Learned estimates of DFT results for known or invented materials (not simulated directly).

[ML-r²SCAN] C₄Br₃ClO₄ (No. 1): m*_DOS (electrons) = 7.3 m₀
[ML-r²SCAN] BaTa₂O₆ (barium metatantalate) (No. 162): m*_DOS (electrons) = 6.4 m₀
[ML-r²SCAN] Bi₂SnO(BO₃)₂ (No. 155): m*_DOS (electrons) = 1.97 m₀
[ML-r²SCAN] ZnZr4O9 (P1): m*_DOS (electrons) = 4.7 m₀
[ML-r2SCAN+rVV10] NaLaPo₂ (No. 166): m*_DOS (electrons) = 1.36 m₀
[ML-r2SCAN+rVV10] Na₂SrCdAs₂ (No. 26): m*_DOS (electrons) = 0.089 m₀
[ML-r2SCAN+rVV10] Te₂₄H₁₈Cl₄Br₂O₈ (No. 2): m*_DOS (electrons) = 1.86 m₀
[ML-r²SCAN] K₂TiS₃ (No. 12): m*_DOS (electrons) = 5.2 m₀
[ML-r²SCAN] ThOTe (thorium oxytelluride) (No. 129): m*_DOS (electrons) = 0.72 m₀
[ML-r2SCAN+rVV10] SrCu₂SnSeS₃ (No. 1): m*_DOS (electrons) = 0.260 m₀
[ML-r²SCAN] RbAl₃(Pt₂O₅)₃(PtO₃)₂ (No. 190): m*_DOS (electrons) = 8.1 m₀
[ML-r²SCAN] Ba₂SrSc₂O₆ (No. 139): m*_DOS (electrons) = 1.37 m₀
[ML-r2SCAN+rVV10] CsK₂NaBr₄ (No. 63): m*_DOS (electrons) = 0.38 m₀
[ML-r²SCAN] Li₅F₄Cl (No. 156): m*_DOS (electrons) = 0.70 m₀
[ML-r2SCAN+rVV10] Ba3Ge2B6O16 (P-1): m*_DOS (electrons) = 0.62 m₀
[ML-r2SCAN+rVV10] C21H24O8S2 (P1): m*_DOS (electrons) = 7.2 m₀
[ML-r²SCAN] KZr2(AsO4)3 (R-3c): m*_DOS (electrons) = 5.8 m₀
[ML-r2SCAN+U] Hg₂ScSbO₆ (No. 11): m*_DOS (electrons) = 0.32 m₀
[ML-r2SCAN+rVV10] Sr₅In₂Se₈ (No. 64): m*_DOS (electrons) = 0.30 m₀
[ML-r²SCAN] Sn2Nb2O7 (P-1): m*_DOS (electrons) = 3.3 m₀
[ML-r2SCAN+rVV10] C₂₀H₁₈I₂Br₂O₆Pd (No. 2): m*_DOS (electrons) = 7.9 m₀
[ML-r²SCAN] Na₂VH₅ (No. 31): m*_DOS (electrons) = 4.7 m₀
[ML-r2SCAN+rVV10] RbInGeOSe2 (C2/m): m*_DOS (electrons) = 0.75 m₀
[ML-r²SCAN] Sc4Se7S (P1): m*_DOS (electrons) = 0.81 m₀
[ML-r2SCAN+rVV10] (NH₄)₃(HCrO₄)(CrO₄) (No. 5): m*_DOS (electrons) = 10.2 m₀
[ML-r²SCAN] InCdO₃ (No. 12): m*_DOS (electrons) = 0.42 m₀
[ML-r²SCAN] Ba₃Pu₃Br₂NO₆ (No. 2): m*_DOS (electrons) = 6.6 m₀
[ML-r2SCAN+rVV10] C9H7ClO2 (P21/c): m*_DOS (electrons) = 6.8 m₀
[ML-r2SCAN+rVV10] Ra₂NpS₆ (No. 137): m*_DOS (electrons) = 6.6 m₀
[ML-r²SCAN] Ca₂Sc₃Nb₃Ge₃O₁₇ (No. 33): m*_DOS (electrons) = 3.4 m₀
[ML-r²SCAN] P₂N₂F₃ (No. 15): m*_DOS (electrons) = 4.6 m₀
[ML-r²SCAN] Sr₃ZrO₅ (No. 71): m*_DOS (electrons) = 0.78 m₀